Rough figures, taken from calculations and perturbed at random.

The entry for Ge on Al's site next to Ti on Al's site in α-Al2O3 (R-3c) records the approximate HSE06 (+/-) transition level above the valence band as 5.9 eV.
The approximate r²SCAN+rVV10 with HSE06 band edges data give the band offset CBM(top layer) − CBM(bottom layer) for a bilayer with Sb$_2$Te$_3$ on top of MgPSe$_3$ as about -0.88 eV.
Going by approximate HSE06, the complex binding energy for neutral defects (energy released on pairing) for Si at the Ga position paired with Ca at the Ga position in gallium(III) nitride (GaN) should be 3.36 eV.
System: antisite Si on the Hf sublattice paired with antisite Si on the Hf sublattice in hafnium orthosilicate (HfSiO$_4$) (I4$_1$/amd); functional: approximate r²SCAN; complex binding energy for (Si$_{Hf}$-Si$_{Hf}$)$^{2+}$ formed from Si$_{Hf}^{+}$ + Si$_{Hf}^{+}$ (energy released on pairing): about 1.37 eV.
Within approximate HSE06, the complex binding energy for Fermi energy at the valence band edge (energy released on pairing) for Be on Ga's site next to Mn on Ga's site in wurtzite GaN (P63mc) comes to about 0.65 eV.
As for Al- or Ga-site Zn at the Al$_{0.25}$Ga$_{0.75}$N-on-GaN(0001) interface (2.85×10¹⁴ per cm²), the E$_{seg}$ (relative to bulk Al$_{0.25}$Ga$_{0.75}$N) with approximate r²SCAN comes out at about -0.04 eV.
Within approximate r²SCAN, the lowest energy found relative to the nearest-neighbour configuration for defects 3.78 Å apart in charge state +2 for F at the O position paired with F at the O position in anatase titania (I4$_1$/amd) comes to about -0.30 eV.
Method: approximate HSE06; property: complex binding energy for neutral defects (energy released on pairing); structure: Sc at the Hf position paired with Al at the Hf position in HZO (HfZrO$_4$) (Pc, an ordered alloy) (remark: the host may rearrange around Al_Hf–Sc_Hf(0)); value: about 1.43 eV.
The table lists the approximate HSE06 complex binding energy for (N$_{O}$-Ta$_{Hf}$)$^{3+}$ formed from N$_{O}^{2+}$ + Ta$_{Hf}^{+}$ (energy released on pairing) for Ta at the Hf position paired with N at the O position in polar orthorhombic hafnium dioxide (Pca2$_1$) as -0.3 eV.
Result for Sn at the In position paired with O at the P position in indium(III) phosphide (InP), approximate r²SCAN level, lowest energy found relative to the nearest-neighbour configuration for defects 4.9 Å apart in charge state +2: about -0.4 eV.
For Te substituting for Ge or Si at the Ge/Si(001) heterointerface (1.69×10¹⁴ per cm²), the approximate r²SCAN partition energy ΔE$_{part}$ (in Ge relative to in Si) is about 0.15 eV.
For the energy of segregation per defect for a Σ11(332) grain boundary in Rh, second form, with C in hole 1 and S for its roomy atom and C for its tight atom, the approximate r²SCAN (Ansatz, on a learned potential's structure, mesh ang: 32) value is about -0.5 eV.
System: vanadium migration by the vacancy mechanism in Ag (Fm-3m, fcc, on Ag's site, paired with a vacancy of Ag); functional: approximate r²SCAN; activation energy of diffusion: 1.3 eV.
Here the band offset VBM(first layer) − VBM(second layer) for a GaAs$_{0.8125}$P$_{0.1875}$/GaAs$_{0.4375}$P$_{0.5625}$ heterostructure, pseudomorphic on GaAs$_{0.8125}$P$_{0.1875}$(001) is given by approximate HSE06 + spin-orbit coupling as 0.06 eV.
